Values estimated by a neural network for real and hypothetical materials (not calculations).

amorphous 84.7TiO2–13.3SiO2–2Ta2O5 (mol%) | ML-r²SCAN with HSE06's shift (remark: a learned potential made the glass; this method failed a lab check) | predicted Tauc gap 4.10 eV
amorphous 88.3HfO2–6.7La2O3–5Al2O3 (mol%) | ML-r²SCAN with HSE06's shift (remark: a learned potential made the glass; this method failed a lab check) | predicted Tauc gap 5.56 eV
amorphous 32.8P2O5–54MgO–13.1Y2O3 (mol%) | ML-r²SCAN with HSE06's shift (remark: a learned potential made the glass; this method failed a lab check) | predicted Tauc gap 6.75 eV
amorphous 38.5Al2O3–25.4B2O3–27.9SiO2–8.2SrO (mol%) | ML-r²SCAN with HSE06's shift (remark: a learned potential made the glass; this method failed a lab check) | predicted Tauc gap 6.58 eV